Estimated by a model fitted to DFT

Within estimated HSE06, the complex formed by a N-for-O substitution and the O self-interstitial (N_O–O_i) in ordered Hf0.5Zr0.5O2 (No. 7) (ordered mixed crystal) is found to have a binding energy (positive if they attract) (N_O(+3) + O_i(0) → N_O–O_i(+3)) of 2.44 eV.
The complex formed by a Mg-for-Ge substitution and a Se-for-O substitution (Mg_Ge–Se_O) in α-quartz GeO2 was studied in estimated HSE06, where its binding energy (positive if they attract) (Mg_Ge(0) + Se_O(+2) → Mg_Ge–Se_O(+2)) equals 4.39 eV.
The complex formed by a Lu-for-Hf substitution and the O self-interstitial (Lu_Hf–O_i) in m-HfO2 was studied in surrogate HSE06, where its binding energy (positive if they attract) (Lu_Hf(0) + O_i(+2) → Lu_Hf–O_i(+2)) equals 0.68 eV.
The complex formed by a Re-for-Ga substitution and a Te-for-N substitution (Re_Ga–Te_N) in wurtzite GaN was studied in surrogate HSE06 (remark: shallow levels aren't counted), where its transition level above valence band (+4/+3) equals 0.16 eV.
Within estimated HSE06, the complex formed by a Ti-for-W substitution and a S-site vacancy (Ti_W–V_S) in 2H-WS2 (remark: shallow levels aren't counted) is found to have a transition level above valence band (0/-1) of 0.18 eV.
Within ML-HSE06, the complex formed by a Ni-for-Ge substitution and a Li interstitial (Ni_Ge–Li_i) in zincblende Si0.5Ge0.5 (No. 216) (ordered mixed crystal) (remark: shallow levels aren't counted) is found to have a transition level above valence band (+1/0) of 0.21 eV.
Within surrogate HSE06, the complex formed by a Sc-for-Al substitution and a C interstitial (Sc_Al–C_i) in wurtzite AlN (No. 186) (remark: shallow levels aren't counted) is found to have a transition level above valence band (+2/+1) of 1.6 eV.
Within ML-predicted HSE06, the complex formed by a substitutional Zn impurity and a vacancy (Zn_Ge–V_Ge) in Ge-I (remark: shallow levels aren't counted) is found to have a transition level above valence band (-2/-3) of 0.64 eV.
The complex formed by a C-for-O substitution and a Na interstitial (C_O–Na_i) in monoclinic Ga2O3 was studied in ML-predicted HSE06 (remark: shallow levels aren't counted), where its transition level above valence band (+1/-1) equals 3.32 eV.
Within estimated HSE06, the complex formed by a B-for-Be substitution and a Na interstitial (B_Be–Na_i) in wurtzite BeO is found to have a binding energy (positive if they attract) (Fermi level at the conduction band's bottom) of 1.92 eV.
The complex formed by a P-for-Te substitution and a Sn-for-Cd substitution (P_Te–Sn_Cd) in sphalerite-type CdTe was studied in estimated HSE06, where its binding energy (positive if they attract) (P_Te(-1) + Sn_Cd(0) → P_Te–Sn_Cd(-1)) equals 0.42 eV.
V_Te-mediated As_Te diffusion in zincblende ZnTe (No. 216) (singly positive) was studied in estimated r²SCAN, where its migration barrier equals 1.59 eV.
Within estimated HSE06, the complex formed by a Nb-for-B substitution and a B-site vacancy (Nb_B–V_B) in cubic BAs (No. 216) (remark: shallow levels aren't counted) is found to have a transition level below conduction band (0/-1) of 0.9 eV.
V_As-mediated F_As diffusion in ordered zincblende In0.5Ga0.5As (No. 115) (triply positive) was studied in surrogate r²SCAN, where its migration barrier equals 2.19 eV.
The complex formed by a C-for-B substitution and a Sr-for-B substitution (C_B–Sr_B) in BN (No. 216) was studied in ML-estimated HSE06 (remark: shallow levels aren't counted), where its transition level above valence band (+2/+1) equals 0.27 eV.
Within ML-HSE06, Al on Mo's site next to interstitial Cu in 2H-MoS2 (P63/mmc) is found to have a binding energy (positive if they attract) (Al_Mo(-2) + Cu_i(+1) → Al_Mo–Cu_i(-1)) of 1.24 eV.